| crystal | symmetry | case | functional | remark | result |
|---|---|---|---|---|---|
| tetragonal NbBO4(100) grown on cubic Ca3BiN(110) | - | - | ML-r²SCAN+rVV10 with HSE06 band edges | - | VBM of NbBO4 relative to Ca3BiN -4.31 eV |
| non-crystalline GaTeS (atomic ratio Ga:Te:S = 20:39:41) | - | - | an ML model of a learned potential | - | density 4.40 g/cm³ |
| ZnRh3Ca3 | C222, no. 21 | - | ML-r²SCAN | - | ρ(300 K) 28.6 micro-ohm cm |
| SnSrLi2O4 | P-3, no. 147 | - | ML-r²SCAN | - | r2SCAN-BTE orientationally averaged lattice thermal conductivity at 300 K in the isotopically pure limit 4.4 W/mK |
| LaO2 | P21/c | - | ML-r²SCAN | - | r2SCAN-BTE orientationally averaged lattice thermal conductivity at 300 K in the isotopically pure limit 4.5 W/mK |
| C4H10Cl2PdO2 | C2/c, no. 15 | - | ML-r²SCAN+rVV10 and HSE06 | - | ion-clamped dielectric constant 2.76 |
| Be2IrW | Fm-3m, no. 225 | (110) surface | ML-r²SCAN | - | γ_surf 2.30 J/m^2 |
| interface of In0.625Al0.375As0.0625P0.9375 with In0.5625Al0.1875Ga0.25As, strained to AlAs0.875Sb0.125 (001) | - | - | ML-HSE06 with spin–orbit coupling | this method failed a lab check | CBM of In0.5625Al0.1875Ga0.25As relative to In0.625Al0.375As0.0625P0.9375 -0.60 eV |
| ScGe2Y | Fm-3m, no. 225 | - | ML-r²SCAN, quasi-harmonic to first order | - | direction-averaged linear expansion coefficient αL(300 K) computed with the r2SCAN functional 14.5 ppm/K |
| Ag2HgZn3 | Cm | - | ML-r²SCAN | - | predicted bandgap 0.00 eV |
| Ca27Po2S25 | Immm, no. 71 | (001) surface | ML-r²SCAN | - | γ_surf 0.47 J/m^2 |
| non-crystalline GeTeSe (atomic ratio Ge:Te:Se = 43:49:8) | - | - | ML-r²SCAN with HSE06's shift | a learned potential made the glass; this method failed a lab check | predicted Tauc band gap 0.42 eV |